# Output of a DFT surrogate for real and hypothetical materials (not simulated directly)

With ML-r2SCAN+rVV10, we obtain for amorphous Al69Si16Ta15 oxide (remark: a learned potential made the glass) a mass per unit volume of 4.04 g/cm3.